Estimates for ideal, clean interfaces

Nb₃Sn(100) grown on KH(100)
functional: ML-r2SCAN+rVV10
remark: this method failed a lab check: work of separation
work of separation: 0.93 J/m^2

P-31m Ta2N(10-10) on Pm-3m ScPd3(100)
functional: ML-r2SCAN+rVV10
work of separation: 3.74 J/m^2

HfSi(001) grown on LaSb(100)
functional: ML-r2SCAN+rVV10
work of separation: 1.35 J/m^2

NbGa₃(101) grown on BeF₂(101̄0)
functional: ML-r2SCAN+rVV10
remark: this method failed a lab check: work of separation
work of separation: 0.6 J/m^2

NaO(101̄0) grown on RbN₃(100)
functional: ML-r2SCAN+rVV10
work of separation: 0.95 J/m^2

Cd(0001) on LaGaO3(010) (orthorhombic perovskite structure)
functional: ML-r2SCAN+rVV10
remark: this method failed a lab check: a work of adhesion's change between two substrates
work of separation: 1.26 J/m^2

WP₂(010) grown on IrF₃(011̄2)
functional: ML-r2SCAN+rVV10
remark: this method failed a lab check: work of separation
work of separation: 1.82 J/m^2

Y₂Si₂O₇(111) with a TiN(001) overlayer
functional: ML-r2SCAN+rVV10
remark: this method failed a lab check: a work of adhesion's change between two substrates
work of separation: 0.95 J/m^2

YB₆(111) grown on Ba₂Nb₅O₉(001)
functional: ML-r2SCAN+rVV10
work of separation: 1.01 J/m^2

P21/c Ba2TiO4(10-1) on Cc Ga2Se3(010)
functional: ML-r2SCAN+rVV10
work of separation: 1.22 J/m^2

Tm(0001) grown on Mo₃B₂(100)
functional: ML-r2SCAN+rVV10
work of separation: 4.06 J/m^2

B-terminated YB₂(0001) with a Sn(100) overlayer
functional: ML-r2SCAN+rVV10
remark: this method has passed no lab check, and failed one on pairs that react
work of separation: 2.47 J/m^2